Surrogate-model predictions

ML-HSE06 run on monoclinic HfO2 (P21/c), first-neighbour pair formed by a single Ca atom replacing Hf and Na occupying one Hf site finished: pair binding energy at total charge -3 = 0.48 eV
estimated HSE06 run on 3C-SiC, C on Si's site next to interstitial Fe finished: binding energy (positive if they attract) (C_Si(0) + Fe_i(+2) → C_Si–Fe_i(+2)) = 1.87 eV
ML-HSE06 run on α-quartz SiO2, first-neighbour pair formed by Be substituting for Si and a single C atom replacing Si (remark: shallow levels aren't counted) finished: ε(+1/0) − E_V = 0.98 eV
ML-estimated HSE06 run on monoclinic ZrO2 (P21/c), Zr vacancy with S substituting for O as its nearest neighbour finished: fixed-charge binding energy for S_O(+4) + v_Zr(0) → S_O–v_Zr(+4) = 7.23 eV